* Cs2 La2 S4 Si1 Te2 (No. 2): ML-r2SCAN and r2SCAN+rVV10 maximum polar-mode LO frequency ωLO 536 1/cm
* Cd1 Li2 Se4 Si1 (No. 121): ML-DFT-r2SCAN maximum polar-mode LO frequency ωLO 460 1/cm
* zinc silicon arsenide (No. 122): ML-DFT-r2SCAN maximum polar-mode LO frequency ωLO 412 1/cm
* Sr2BaSnSe4 (P2/m): ML-r2SCAN+rVV10 and r2SCAN maximum polar-mode LO frequency ωLO 191 1/cm
* In4SnSe4 (I-4): ML-DFT-r2SCAN maximum polar-mode LO frequency ωLO 209 1/cm
* Y2Ti4O11 (C2/c): ML-DFT-r2SCAN maximum polar-mode LO frequency ωLO 856 1/cm
* Cs2Rb2GaCuTe2Se2 (P4mm): ML-r2SCAN and r2SCAN+rVV10 maximum polar-mode LO frequency ωLO 232 1/cm
* C6H15IN3NaO3 (No. 159): ML-r2SCAN+rVV10 and r2SCAN maximum polar-mode LO frequency ωLO 3412 1/cm
* copper(II) metaarsenite (No. 5): ML-r2SCAN and r2SCAN+rVV10 maximum polar-mode LO frequency ωLO 855 1/cm
* As3 Nb1 O12 Ti1 (No. 164): ML-DFT-r2SCAN maximum polar-mode LO frequency ωLO 1033 1/cm
* Ca1 O4 Pb1 Sr2 (No. 5): ML-r2SCAN+rVV10 and r2SCAN maximum polar-mode LO frequency ωLO 517 1/cm
* As1 Ba1 Na1 (No. 187): ML-r2SCAN+rVV10 and r2SCAN maximum polar-mode LO frequency ωLO 206 1/cm
* N2 Te1 Ti1 Zn2 (No. 36): ML-DFT-r2SCAN maximum polar-mode LO frequency ωLO 771 1/cm
* BaSb2O4 (C2): ML-r2SCAN+rVV10 and r2SCAN maximum polar-mode LO frequency ωLO 744 1/cm
* O8 Pd3 V2 (No. 5): ML-DFT-r2SCAN maximum polar-mode LO frequency ωLO 922 1/cm
* Cd1 H1 Rb2 S4 Sb1 (No. 2): ML-r2SCAN and r2SCAN+rVV10 maximum polar-mode LO frequency ωLO 2370 1/cm
* Li2Ca3MgTi3Hg3Se14 (Pnma): ML-r2SCAN and r2SCAN+rVV10 maximum polar-mode LO frequency ωLO 381 1/cm
* Cs2 K1 Na1 S2 (No. 15): ML-r2SCAN+rVV10 and r2SCAN maximum polar-mode LO frequency ωLO 258 1/cm
* Ba16 Ga18 H10 Zn1 (No. 1): ML-DFT-r2SCAN maximum polar-mode LO frequency ωLO 1008 1/cm
* Ag1 Dy3 S7 Si1 (No. 173): ML-DFT-r2SCAN maximum polar-mode LO frequency ωLO 568 1/cm
* ordered SrTe0.75S0.25 (No. 13): ML-r2SCAN+rVV10 and r2SCAN maximum polar-mode LO frequency ωLO 225 1/cm
* Al1 Br3 Cd3 O10 Sb4 (No. 19): ML-DFT-r2SCAN maximum polar-mode LO frequency ωLO 871 1/cm
* Ca1 O6 Ra2 W1 (No. 148): ML-DFT-r2SCAN maximum polar-mode LO frequency ωLO 718 1/cm
* Mo3 Se12 V2 (No. 15): ML-r2SCAN and HSE06 maximum polar-mode LO frequency ωLO 357 1/cm
* Ca1 Ge2 P2 (No. 105): ML-DFT-r2SCAN maximum polar-mode LO frequency ωLO 386 1/cm
* C14H8La2O6U (P-1): ML-r2SCAN+rVV10 and r2SCAN maximum polar-mode LO frequency ωLO 3283 1/cm
* perovskite CaTcO3: ML-r2SCAN and HSE06 maximum polar-mode LO frequency ωLO 760 1/cm
* Ni3 O6 Sb2 (No. 58): ML-r2SCAN+U and HSE06 maximum polar-mode LO frequency ωLO 751 1/cm
* Ga1 K1 Se2 (No. 225): ML-DFT-r2SCAN maximum polar-mode LO frequency ωLO 254 1/cm
* Bi2 Hf1 Pd1 Se6 (No. 14): ML-r2SCAN and r2SCAN+rVV10 maximum polar-mode LO frequency ωLO 233 1/cm
* MgBi2S4 (R-3m): ML-r2SCAN and r2SCAN+rVV10 maximum polar-mode LO frequency ωLO 324 1/cm
* Ba2YNbO6 (P21/c): ML-DFT-r2SCAN maximum polar-mode LO frequency ωLO 715 1/cm